Output of a DFT surrogate (not simulated directly)

Calculations on C17H15BBr2N2O2 in P-1 with ML-DFT-HSE06 yield a predicted Eg^dir of 2.5 eV.

Calculations on tetragonal polonium(II) iodide (PoI₂) in P4₂/mnm, tetragonal with ML-DFT-r2SCAN yield a predicted Eg^dir of 1.4 eV.